# Learned estimates of DFT results for materials that may not exist (not simulated directly)

orthorhombic Y₆FeNiC₈ (space group Immm); ML-r2SCAN; bulk elastic modulus 139 GPa